Neural-network predictions for real and hypothetical materials (not calculations)

amorphous Zr54S46 oxynitride with 25% N | ML-r2SCAN with HSE06's shift (remark: a learned potential made the glass; this method failed a lab check) | predicted optical band gap (Tauc) 3.72 eV
Ba2Mn2O5 [P1] | ML-DFT-r2SCAN | low-frequency dielectric constant 17.8